KMgF3(110) covered by Re(0001) | ML-r2SCAN+rVV10 with HSE06 band edges | n-type Schottky barrier height 3.45 eV
glassy TiO2-doped SiO2 (4 mol% TiO2) | an ML model of a learned potential | volumetric mass density 2.17 g/cm^3